Estimated by a model fitted to DFT

Q: What does surrogate HSE give for a Ca-on-Al substitution paired with a Be-on-Al substitution in theta-Al$_2$O$_3$ (remark: shallow levels aren't counted)?
A: The acceptor level (0/-) above E$_v$ is 1.27 eV.

Q: What does ML-HSE give for an O vacancy defect paired with a Se-on-O substitution in o-HfO$_2$ in Pca2$_1$ (remark: shallow levels aren't counted)?
A: The transition level (0/2-) above E$_v$ is 5.3 eV.

Task: estimate the ML-HSE result for an Y-on-Zr substitution paired with an As-on-Hf substitution in ordered Hf$_{0.5}$Zr$_{0.5}$O$_2$ in Pc (an ordered alloy) (remark: shallow levels aren't counted).
Answer: transition level (0/2-) above E$_v$ 3.6 eV